Estimates, from a fitted model

For each compound: ML-estimated thermal conductivity κ [W/(m K)]; ML-estimated melting temperature T_m [kelvins]; ML-estimated enthalpy of formation from the elements [eV/atom]
BaSr2As2: 1.95 1700 -1.28
Tl2CsI3: 0.282 680 -0.98
Tl9ZnSbTe7: 0.383 810 -0.29
Al0.8B0.2N: 12.6 2100 -1.50
La2CaS2Cl4: 1.14 1300 -2.66
AlEuBaSiO6: 3.82 1900 -3.45
KBiTe2: 0.78 1000 -0.61
PrKSe4: 1.13 1200 -1.35
Cd0.19Hg0.81Se: 0.83 1100 -0.30
Sn0.96Si0.04Ag8Se6: 0.247 1000 -0.21
Cr1.69CuSn0.31S4: 1.84 1400 -0.77
K2EuGa2Bi2Te8: 0.484 960 -0.74
AuO: 8.0 1000 -0.02
Cr2ZnTe4: 2.21 1300 -0.47
Zn2LuO4: 8.7 1900 -2.54
InSr3As3: 1.21 1600 -1.10